hexagonal BFe2Ir3 (P63/mmc) by ML-r2SCAN meta-GGA => min(E_non-FM) − EFM -102 meV per magnetic atom
ScCu2 (P63mc) by ML-r2SCAN meta-GGA => absorption cross section per unit volume of a small sphere in water from 700 to 1350 nm 5.55 μm²/μm³
cubic CuRuZnZr (F-43m) by ML-r2SCAN meta-GGA => ε2^inter(0.75 eV) 39.3
cubic CuF6Os (Fm-3m) by ML-r2SCAN meta-GGA => separation between the lowest conduction band and the next one of the same spin 0.18 eV
rhombohedral La2PdRh2Sn4Zn (R3m) by ML-r2SCAN meta-GGA => reflectance at 650 nm 50.0 %
orthorhombic CaF3Na (Pnma) by ML-r²SCAN + SOC => valence-band spin-splitting strength αv 0.0000 eV Å
orthorhombic AgBiGaS3 (P212121) by ML-r2SCAN meta-GGA => elastic constant C66 18.0 GPa
monoclinic N3O3S2Te3Ti10 (C2/m) by ML-r2SCAN meta-GGA => reflectance at 450 nm 46.3 %